{"compound": "orthorhombic Ru₂Si₃", "system": "substitutional arsenic on the silicon site", "method": "ML-r2SCAN with HSE06 band edges", "remark": "further charges may be stable", "(1+/0) thermodynamic transition level above the valence band edge [eV]": 1.08}
{"compound": "ordered ZnTe₀.₅Se₀.₅", "space_group": "#115", "system": "substitutional aluminum on the zinc site", "method": "ML-r2SCAN+rVV10 with HSE06 band edges", "remark": "further charges may be stable", "(1+/0) thermodynamic transition level above the valence band edge [eV]": 1.96}
{"compound": "MgAs2", "space_group": "I4122", "system": "Se on As's site", "method": "ML-r2SCAN with HSE06 band edges", "remark": "further charges may be stable", "(1+/0) thermodynamic transition level above the valence band edge [eV]": 1.33}
{"compound": "Zn₃BeTe₄", "space_group": "#121", "system": "substitutional lithium on the zinc site", "method": "ML-r2SCAN+rVV10 with HSE06 band edges", "remark": "further charges may be stable", "(1+/0) thermodynamic transition level above the valence band edge [eV]": 0.01}
{"compound": "In₂TeO₆", "space_group": "#150", "system": "substitutional vanadium on the indium site", "method": "ML-HSE06", "remark": "further charges may be stable", "(1+/0) thermodynamic transition level above the valence band edge [eV]": 2.13}
{"compound": "SrSi₄O₉", "space_group": "#188", "system": "substitutional arsenic on the silicon site", "method": "ML-r2SCAN with HSE06 band edges", "remark": "further charges may be stable", "(1+/0) thermodynamic transition level above the valence band edge [eV]": 3.68}
{"compound": "triclinic CaGe₂O₅", "system": "substitutional strontium on the calcium site", "method": "ML-r2SCAN with HSE06 band edges", "remark": "further charges may be stable", "(1+/0) thermodynamic transition level above the valence band edge [eV]": 0.80}
{"compound": "LaSb3O9", "space_group": "Cmcm", "system": "F on O's site", "method": "ML-r2SCAN with HSE06 band edges", "remark": "further charges may be stable", "(1+/0) thermodynamic transition level above the valence band edge [eV]": 3.50}
{"compound": "CsAs₂Se₃", "space_group": "#62", "system": "substitutional bromine on the selenium site", "method": "ML-DD-RSH-CAM", "remark": "further charges may be stable", "(1+/0) thermodynamic transition level above the valence band edge [eV]": 1.45}
{"compound": "Ca₂MgTeO₆", "space_group": "#12", "system": "calcium-on-magnesium antisite", "method": "ML-r2SCAN with HSE06 band edges", "remark": "further charges may be stable", "(1+/0) thermodynamic transition level above the valence band edge [eV]": 0.72}
{"compound": "PtSi2As4", "space_group": "R-3", "system": "interstitial Pt", "method": "ML-DD-RSH-CAM", "remark": "further charges may be stable", "(1+/0) thermodynamic transition level above the valence band edge [eV]": 0.21}
{"compound": "ScTaO₄", "space_group": "#30", "system": "substitutional iron on the scandium site", "method": "ML-DD-RSH-CAM", "remark": "further charges may be stable", "(1+/0) thermodynamic transition level above the valence band edge [eV]": 1.40}
{"compound": "Cu₂GaBS₄", "space_group": "#82", "system": "substitutional samarium on the copper site", "method": "ML-r2SCAN with HSE06 band edges", "remark": "further charges may be stable; 4f levels left out", "(1+/0) thermodynamic transition level above the valence band edge [eV]": 1.80}
{"compound": "K₂LiInAs₂", "space_group": "#64", "system": "substitutional nickel on the lithium site", "method": "ML-r2SCAN+rVV10 with HSE06 band edges", "remark": "further charges may be stable", "(1+/0) thermodynamic transition level above the valence band edge [eV]": 0.70}
{"compound": "GaP", "space_group": "#216", "system": "substitutional selenium on the phosphorus site", "method": "ML-DD-RSH-CAM", "remark": "further charges may be stable", "(1+/0) thermodynamic transition level above the valence band edge [eV]": 2.33}
{"compound": "CaP₂O₆", "space_group": "#9", "system": "substitutional chlorine on the oxygen site", "method": "ML-r2SCAN with HSE06 band edges", "remark": "further charges may be stable", "(1+/0) thermodynamic transition level above the valence band edge [eV]": 4.48}